rubidium cobalt zirconium sulfide (RbCoZrS3) [P2_1/c]
functional: ML-r²SCAN and r²SCAN+rVV10
normal-incidence reflectance below the band gap: 0.23

AgTl2Sr(BO3)3 [R3]
functional: ML-DFT (r2SCAN)
cohesion energy: 5.2 eV atom⁻¹

Eu2Ir2O7 [Fd-3m]
functional: ML-DFT (r2SCAN)
absorptive part of the interband relative permittivity at 0.75 eV: 13

RbK2TlCl4 [P2/m]
functional: ML-r²SCAN with spin–orbit coupling
r2SCAN band gap with spin-orbit coupling: 4.2 eV

Nd(0001) [P6_3/mmc]/Te(10-10) [P3_121] interface
functional: ML-r²SCAN+rVV10
dipole-induced potential shift at the interface: -1.3 eV

ZnTe [F-43m], Fe on Zn's site, in the growth that favours it most
functional: ML-r²SCAN+rVV10 with HSE06 band edges
remark: further charges may be stable
defect formation energy at the valence band maximum (q = +2): 0.9 eV

LaPd2FeSn [I4mm]
functional: ML-DFT (r2SCAN)
position of the lowest plasmon resonance: 12 eV

Ba-Cu-Ga compound Ba3CuGa4 [Pmmn]
functional: ML-DFT (r2SCAN)
absorptive part of the interband relative permittivity at 3 eV: 12

Hf-Sc compound HfSc8 [Cm]
functional: ML-DFT (r2SCAN)
C66: 37 GPa

Ti-Zn-Ga-Fe compound Ti2Zn3Ga3Fe8 [Amm2]
functional: ML-DFT (r2SCAN)
optical dielectric constant (real part, 633 nm): 0

ordered Mg0.5Cd0.5Te [Pmc2_1]
functional: ML-r²SCAN+rVV10 and r²SCAN
maximum longitudinal piezoelectric voltage coefficient g33*: 64 mV m/N

Rb6TeO6 [P-62m]
functional: ML-hybrid DFT (HSE06)
predicted SOC-corrected band gap: 2.8 eV